Ba$_{2}$Cu$_{2}$Pt$_{3}$Ru$_{6}$Y$_{9}$ (P4/mmm) by ML-DFT (r2SCAN) → T$_{lum}$ (film thickness 10 nm) 30.5 %
GeNb$_{4}$Ru$_{5}$ (P4/mmm) by ML-DFT (r2SCAN) → T$_{lum}$ (film thickness 10 nm) 13.8 %
Ir$_{4}$LaSi$_{2}$ (P4$_{2}$/mnm) by ML-DFT (r2SCAN) → T$_{lum}$ (film thickness 10 nm) 17.5 %
Nb14V2Ni7SbC4 (Fd-3m) by ML-DFT (r2SCAN) → T$_{lum}$ (film thickness 10 nm) 18.1 %
Nb$_{3}$Ru$_{2}$Ta$_{2}$ (C2/m) by ML-DFT (r2SCAN) → T$_{lum}$ (film thickness 10 nm) 13.8 %
AuSnY (P6$_{3}$mc) by ML-DFT (r2SCAN) → T$_{lum}$ (film thickness 10 nm) 13.7 %
In$_{9}$Sn$_{3}$Zn$_{2}$ (Immm) by ML-DFT (r2SCAN) → T$_{lum}$ (film thickness 10 nm) 11.9 %
Ag$_{3}$AlSr (I4mm) by ML-DFT (r2SCAN) → T$_{lum}$ (film thickness 10 nm) 36.7 %
Y3Pd7Ge2 (Cmmm) by ML-DFT (r2SCAN) → T$_{lum}$ (film thickness 10 nm) 26.9 %
Ge$_{2}$IrRhY$_{2}$ (Pmc2$_{1}$) by ML-DFT (r2SCAN) → T$_{lum}$ (film thickness 10 nm) 29.0 %
Al$_{3}$Ga$_{6}$MoNi$_{2}$Sr$_{3}$ (I-4m2) by ML-DFT (r2SCAN) → T$_{lum}$ (film thickness 10 nm) 23.1 %
Ag$_{6}$Ni$_{5}$Pd$_{9}$Sm$_{10}$Sn$_{20}$ (Amm2) by ML-DFT (r2SCAN) → T$_{lum}$ (film thickness 10 nm) 25.4 %
CoDyGa (F-43m) by ML-DFT (r2SCAN) → T$_{lum}$ (film thickness 10 nm) 26.0 %
Co$_{2}$HfRu (P4/mmm) by ML-DFT (r2SCAN) → T$_{lum}$ (film thickness 10 nm) 15.4 %
PtScY (Pnma) by ML-DFT (r2SCAN) → T$_{lum}$ (film thickness 10 nm) 33.5 %
B$_{72}$Mg$_{35}$Th (P6/mmm) by ML-DFT (r2SCAN) → T$_{lum}$ (film thickness 10 nm) 49.3 %
Ir$_{10}$Rh$_{2}$Ti$_{2}$VY (P4/mmm) by ML-DFT (r2SCAN) → T$_{lum}$ (film thickness 10 nm) 9.8 %
As$_{6}$Bi$_{2}$Co$_{20}$Pd$_{3}$Rh (P3m1) by ML-DFT (r2SCAN) → T$_{lum}$ (film thickness 10 nm) 21.9 %
Bi$_{7}$Ca$_{8}$Ge$_{2}$In$_{2}$ (C2/m) by ML-r2SCAN+rVV10 → T$_{lum}$ (film thickness 10 nm) 28.3 %
H$_{6}$Pt$_{2}$Sn (P-62m) by ML-DFT (r2SCAN) → T$_{lum}$ (film thickness 10 nm) 55.0 %
Al$_{9}$Ir$_{7}$Li$_{3}$Rh$_{14}$ (I-4m2) by ML-DFT (r2SCAN) → T$_{lum}$ (film thickness 10 nm) 19.5 %
B$_{2}$GeRu$_{5}$Y$_{2}$ (I-42m) by ML-DFT (r2SCAN) → T$_{lum}$ (film thickness 10 nm) 35.5 %
LaPd4P12 (Im-3) by ML-DFT (r2SCAN) → T$_{lum}$ (film thickness 10 nm) 25.8 %
La5Al12 (C2/m) by ML-DFT (r2SCAN) → T$_{lum}$ (film thickness 10 nm) 18.1 %